{"formula": "GaP(110) (F-43m)/ZnP2(001) (P4_32_12)", "xc": "ML-r²SCAN+rVV10", "interface dipole barrier [eV]": 0.54}
{"formula": "Nb6SrBa2O18", "sg": "P-1, no. 2", "case": "300 K", "xc": "ML-DFT (r2SCAN)", "c-axis lattice thermal conductivity [W/m·K]": 1.69}
{"formula": "HfTi5", "sg": "P-3m1", "xc": "ML-r²SCAN+rVV10", "density ρ [g/cm³]": 6.43}
{"formula": "RbPrCdS3", "sg": "P63mc", "xc": "ML-DFT (r2SCAN)", "average volume per atom [A^3/atom]": 29.1}
{"formula": "Ir2O3F", "sg": "P-1", "xc": "ML-DFT (r2SCAN)", "E(lowest non-FM order) − E(FM) [meV per magnetic atom]": 0}
{"formula": "RuMoV2", "sg": "Fm-3m, no. 225", "xc": "ML-DFT (r2SCAN)", "Young's modulus (Y) [GPa]": 320}
{"formula": "SrCu6O8", "sg": "Fm-3m", "xc": "ML-DFT (r2SCAN)", "universal anisotropy factor AU": 0.093}
{"formula": "C28H16Br4N4", "sg": "P-1", "xc": "ML-DFT (r2SCAN)", "frequency of the most intense IR-active phonon [1/cm]": 1473}
{"formula": "ZrAg3Si", "sg": "P21/m", "xc": "ML-DFT (r2SCAN)", "min. plasma freq. [eV]": 2.71}
{"formula": "Rb2SnTe2", "sg": "I4/mmm", "xc": "ML-r²SCAN+rVV10", "arithmetic mean of the phonon frequencies [1/cm]": 72.4}
{"formula": "Nb2MgLa4O12", "sg": "R3m, no. 160", "xc": "ML-r²SCAN+SOC", "Eg (r2SCAN+SOC) [eV]": 3.66}
{"formula": "Ga2Mg2Li4TeO10", "sg": "P1, no. 1", "case": "Ga-site Si (SiGa), in the growth limit that most favours this defect", "xc": "ML-r²SCAN with HSE06 band edges", "remark": "further charges may be stable", "charge-state -1 formation energy (EF at the VB maximum) [eV]": 6.72}